## InNb3O9 in P21
ML-r2SCAN results
CBM effective mass: 1.4 m_0

## orthorhombic Sr2PaO3N in Immm
ML-r2SCAN results
CBM effective mass: 2.2 m_0